Output of a DFT surrogate for materials that may not exist.

At the ML-DFT-r2SCAN level, LiAlGeO4 (space group Pnma) shows a hole polaron binding of 419 meV. At the ML-DFT-r2SCAN level, Cd3WN4 (space group Pmn21) shows a hole polaron binding of 80 meV. According to ML-r2SCAN+rVV10 and r2SCAN, Ba2SrCdSb2O (space group Immm) has a hole polaron binding of 23.8 meV. At the ML-r2SCAN+rVV10 and r2SCAN level, WMo2Se2O4 (space group P3m1) shows a hole polaron binding of 11.8 meV. At the ML-DFT-r2SCAN level, ZnGa2GeAs4 (space group I-42m) shows a hole polaron binding of 3.6 meV. According to ML-r2SCAN+rVV10 and r2SCAN, RbHoZnS3 (space group Cmcm) has a hole polaron binding of 84 meV. At the ML-DFT-r2SCAN level, Ba2CoTaO6 (space group Fm-3m) shows a hole polaron binding of 263 meV. At the ML-DFT-r2SCAN level, CdZnSiSe4 (space group I-4) shows a hole polaron binding of 32 meV. According to ML-DFT-r2SCAN, LaSnO(BO3) (space group Pnma) has a hole polaron binding of 216 meV. At the ML-DFT-r2SCAN level, SrSb2O4 (space group P21/c) shows a hole polaron binding of 213 meV. At the ML-DFT-r2SCAN level, Na3HfCd3Ir3S11 (space group P1) shows a hole polaron binding of 44 meV. According to ML-r2SCAN+rVV10 and r2SCAN, K3Ce2AcSe6 (space group C2/m) has a hole polaron binding of 158 meV. At the ML-DFT-r2SCAN level, Fe2NiPdO6 (space group R3) shows a hole polaron binding of 86 meV. At the ML-DFT-r2SCAN level, AgMg4As3 (space group R-3m) shows a hole polaron binding of 23.5 meV. According to ML-DFT-r2SCAN, Ba3(BO3)As (space group P63/mmc) has a hole polaron binding of 104 meV. According to ML-DFT-r2SCAN, Pb2ScVO6 (space group P4mm) has a hole polaron binding of 137 meV. At the ML-DFT-r2SCAN level, Gd4As2S3 (space group C2/m) shows a hole polaron binding of 32 meV. At the ML-DFT-r2SCAN level, Tm(OH)3 (space group P63/m) shows a hole polaron binding of 289 meV. At the ML-DFT-r2SCAN level, SrAg2O2 (space group I41/amd) shows a hole polaron binding of 95 meV. According to ML-DFT-r2SCAN, MgHf4O10 (space group P1) has a hole polaron binding of 306 meV. At the ML-r2SCAN+rVV10 and r2SCAN level, BiIn3O6 (space group P21/m) shows a hole polaron binding of 238 meV. According to ML-r2SCAN+rVV10 and r2SCAN, SnGe3Se4 (space group Pm) has a hole polaron binding of 12.6 meV. At the ML-r2SCAN+rVV10 and r2SCAN level, Cd3SeS2 (space group Fdd2) shows a hole polaron binding of 37 meV. At the ML-DFT-r2SCAN level, MgAlO(BO3) (space group Pmm2) shows a hole polaron binding of 493 meV. At the ML-DFT-r2SCAN level, WN2 (space group P-6m2) shows a hole polaron binding of 0.54 meV. According to ML-r2SCAN+rVV10 and r2SCAN, TbInZrS5 (space group Cmc21) has a hole polaron binding of 59 meV. At the ML-r2SCAN+rVV10 and r2SCAN level, K4CaSn4S8 (space group Cmmm) shows a hole polaron binding of 71 meV. According to ML-r2SCAN+rVV10 and r2SCAN, CaAl2Te4 (space group Cccm) has a hole polaron binding of 26.3 meV. At the ML-DFT-r2SCAN level, CaGdCuSeS2 (space group Cmcm) shows a hole polaron binding of 61 meV. According to ML-DFT-r2SCAN, Zn2PtO4 (space group Imma) has a hole polaron binding of 109 meV. At the ML-DFT-r2SCAN level, Ba3UO6 (space group R-3) shows a hole polaron binding of 324 meV. At the ML-r2SCAN+rVV10 and r2SCAN level, SrMg2Te3 (space group Immm) shows a hole polaron binding of 39 meV.